Machine-learning estimates, not calculations

ML-predicted HSE gives an Ag–Cu defect pair (Ag(C)–Cu(i)) in 4H-SiC a binding energy of the complex for Ag(C)³⁻ + Cu(i)⁺ -> (Ag(C)–Cu(i))²⁻ (energy released on pairing) of 2.2 eV.